Machine-learned estimates follow: all values approximate what the named method would give, and none is a calculation or measurement. Some random noise has been added.

ML-predicted r2SCAN puts the relaxed adhesion energy (work per area to split the interface, minimized over which surface keeps the impurity) for Fe(110) in contact with Al-ended γ-LiAlO2-type LiAlO2(101) across an interface containing H at an areal density of 13.2 nm^-2 (remark: not checked against measurements) at about 0.6 J/m².
In the ML-predicted r2SCAN description of an overlayer of Bi(0001) on fluorite-type ThO2(111) with N at an areal density of 5.8 nm^-2 at the buried interface (remark: not checked against measurements), the relaxed work of adhesion is 0.0 J/m².
Question: For Pb(001) on Pd2Si(10-11) (Fe2P structure) with S at a coverage of 1.00 ML trapped beneath the film (remark: this method has passed no lab check, and failed one on pairs that react), what is the relaxed separation work (lower of the values for leaving the impurity on the film or on the substrate) in ML-predicted r2SCAN+rVV10? Answer: 0.8 J/m2.
The relaxed adhesion energy (work per area to split the interface, minimized over which surface keeps the impurity) that ML-predicted r2SCAN assigns to Ir(111) on baddeleyite-type HfO2(111) with B at a dose of 8.2e14 cm^-2 where the two meet (remark: not checked against measurements) is about 1.7 J/m2.
With exchange and correlation described by ML-predicted r2SCAN+rVV10, the work of separation (relaxed separated slabs minus the joined interface, per unit area, with the impurity on its preferred side) for the TiN(001)/V2C(110) (ζ-Fe2N structure) boundary decorated with O at an areal density of 3.7 nm^-2 (remark: this method has passed no lab check, and failed one on pairs that react) is 2.2 J/m2.
The ML-predicted r2SCAN value of the relaxed separation work (lower of the values for leaving the impurity on the film or on the substrate) for an interface holding F at an areal density of 3.8 nm^-2 between Rh(111) and Sr-ended orthorhombic perovskite-type SrHfO3(101) (remark: not checked against measurements) is 1.0 J/m².
Method: ML-predicted r2SCAN; property: relaxed work of separation (impurity left on the energetically preferred surface); structure: a film of Ga(010) on TiSi(001) (FeB structure) with Si at 6.8 atoms per nm² at the interface (remark: not checked against measurements); value: 1.46 J/m2.
Within ML-predicted r2SCAN+rVV10, the interfacial work of separation (both surfaces relaxed, impurity retained by the one that binds it more strongly) for the Co(0001)/wolframite-type MgWO4(010) interface after the addition of S impurities at 2.9e14 cm⁻² (remark: this method failed a lab check: a work of adhesion's change between two substrates) comes to about 0.3 J/m².
With ML-predicted r2SCAN, the relaxed work of separation (impurity left on the energetically preferred surface) for the Sn(100)/Fe2P-type Pd2Si(10-11) boundary decorated with 8.6 atoms/nm² of O (remark: not checked against measurements) is about 1.1 J/m2.
Result for bixbyite-type Sc2O3(110) coated with Rh(001), with a sheet density of 1.3e15 H atoms per cm² at the boundary (remark: this method failed a lab check: a work of adhesion's change between two substrates), ML-predicted r2SCAN+rVV10 level, film-substrate work of separation (including relaxation, with the impurity remaining on the surface where it is more stable): about 1.05 J/m2.
In this work, the relaxed interfacial work of separation for O-ended delafossite-type PtCoO2(0001) covered first with B impurities at 8.3e14 cm⁻² and then with Au(111) (remark: this method has passed no lab check, and failed one on pairs that react) at the ML-predicted r2SCAN+rVV10 level is about 2.4 J/m².
